Machine-learning estimates, not calculations

antiferrodistortive SrTiO3, Al_Sr-Br_O pair / ML-HSE06 (remark: shallow levels aren't counted) / +5/+4 level relative to the VBM: 0.37 eV
zircon, ZrSiO4, Zr on Si's site next to interstitial Ni / surrogate HSE06 (remark: shallow levels aren't counted) / +1/0 level, VBM-referenced: 3.53 eV
GaSb-I, Ca_Ga-F_Sb complex / ML-estimated HSE06 (remark: shallow levels aren't counted) / location of ε(+1/0) above the valence band edge: 0.45 eV
wurtzite AlN, nearest-neighbor pair of a N_i interstitial and zinc at an aluminum site / surrogate HSE06 (remark: shallow levels aren't counted) / E(+1/0) − E_VBM: 1.23 eV
α-quartz SiO2 [P3221], Al_Si-Y_Si complex / surrogate HSE06 (remark: shallow levels aren't counted) / transition level above valence band (-1/-2): 3.71 eV
wurtzite GaN, Ba on Ga's site next to Y on Ga's site / estimated HSE06 (remark: shallow levels aren't counted) / 0/-1 thermodynamic level (from VBM): 1.06 eV
2H-WSe2 [P63/mmc], titanium on the tungsten site beside oxygen at a selenium site / estimated HSE06 (remark: shallow levels aren't counted) / 0/-1 charge-state transition energy above the VBM: 0.18 eV
zinc-blende ZnS [F-43m], first-neighbour pair formed by a vacant Zn site and the Mn_Zn substitutional defect / estimated HSE06 (remark: shallow levels aren't counted) / ε(-1/-2) − E_V: 1.49 eV
wurtzite BeO, bromine substituting for oxygen paired with chlorine replacing an oxygen atom / estimated HSE06 (remark: shallow levels aren't counted) / ε(+2/0) − E_V: 7.15 eV
diamond, Co_i-Cu_i complex / estimated HSE06 (remark: shallow levels aren't counted) / 0/-1 level relative to the VBM: 5.06 eV
hafnon, HfSiO4, Si at a site normally held by Hf as a nearest neighbour of Ta substituting for Hf / ML-HSE06 (remark: shallow levels aren't counted) / transition level above valence band (-1/-2): 5.52 eV
InGaZnO4 [P2/m], Al on Ga's site next to Re on Zn's site, an ordered alloy / ML-HSE06 (remark: shallow levels aren't counted) / transition level for +3/+2 relative to the VBM: 1.67 eV
sinoite (Si2N2O), nearest-neighbour configuration of N at a site normally held by O and a single Cl atom replacing N / estimated HSE06 (remark: shallow levels aren't counted) / transition level above valence band (-1/-3): 6.24 eV
3C-SiC, single Si vacancy and K substituting for C on neighbouring sites / ML-predicted HSE06 (remark: shallow levels aren't counted) / transition level for +2/+1 relative to the VBM: 0.69 eV
zinc-blende GaAs, iron replacing a gallium atom next to zinc at a gallium site / surrogate HSE06 (remark: shallow levels aren't counted) / energy of the -1/-2 transition above the valence band top: 0.81 eV
diamond-cubic Ge, substitutional Sr on the Ge sublattice paired with a V_Ge vacancy / ML-estimated HSE06 (remark: shallow levels aren't counted) / (-1/-2) level measured from the valence band maximum: 0.54 eV
silicon, Pt_Si-Co_i pair / ML-estimated HSE06 (remark: shallow levels aren't counted) / transition level above valence band (0/-1): 0.86 eV
tungstenite (WS2) [P63/mmc], Cl_S substitution next to a Cu atom at an interstitial site / surrogate HSE06 (remark: shallow levels aren't counted) / +1/0 ionization level above the VBM: 0.75 eV
wurtzite ZnO [P63mc], In substituting for Zn in the first coordination shell of one C atom in place of a host O atom / ML-HSE06 (remark: shallow levels aren't counted) / +3/+1 ionization level above the VBM: 0.3 eV
baddeleyite (ZrO2), Ag occupying one Zr site paired with P on the O sublattice at nearest-neighbour distance / ML-HSE06 (remark: shallow levels aren't counted) / transition level above valence band (0/-2): 3.33 eV
β-Ga2O3, vacancy of Ga next to a vacancy of Ga / surrogate HSE06 (remark: shallow levels aren't counted) / thermodynamic -4/-5 level above the valence band: 2.89 eV
bixbyite In2O3 [Ia-3], complex of a C_O substitution and a cobalt interstitial / estimated HSE06 (remark: shallow levels aren't counted) / +1/0 ionization level above the VBM: 2.49 eV
monoclinic HfO2, substitutional Sc on the Hf sublattice next to a N atom at an interstitial site / estimated HSE06 (remark: shallow levels aren't counted) / ε(+1/0) above the valence band maximum: 2.31 eV
rutile SnO2, In_Sn substitutional defect immediately neighbouring the In-on-Sn substitution / surrogate HSE06 (remark: shallow levels aren't counted) / transition level above valence band (+1/0): 0.13 eV